Surrogate-model predictions

RuAl(111)/CuBSe2(110) by ML-predicted r2SCAN+rVV10 (remark: this method failed a lab check: work of separation) -> work of separation 2.32 J/m²
Pnma CoB(210) on P21/m HfTe3(001) by ML-predicted r2SCAN+rVV10 -> work of separation 1.02 J/m²
ZnO(0001)A/NaRhO2(0001) by ML-predicted r2SCAN+rVV10 -> work of separation 1.57 J/m²
P6/mmm FeSn(10-10) on I4/mcm Mo5Si3(110) by ML-predicted r2SCAN+rVV10 -> work of separation 2.84 J/m²
I4/mcm Mo2B(001) on P-421m BaTe3(001) by ML-predicted r2SCAN+rVV10 (remark: this method failed a lab check: work of separation) -> work of separation 2.92 J/m²
Cu3TaS4(110)/NaInS2(10-14) by ML-predicted r2SCAN+rVV10 -> work of separation 0.67 J/m²
ScPt3(110)/MgAu(110) by ML-predicted r2SCAN+rVV10 -> work of separation 3.31 J/m²
Sc(0001)/OsB2(110) (ruthenium diboride structure) by ML-predicted r2SCAN+rVV10 (remark: this method has passed no lab check, and failed one on pairs that react) -> work of separation 4.73 J/m²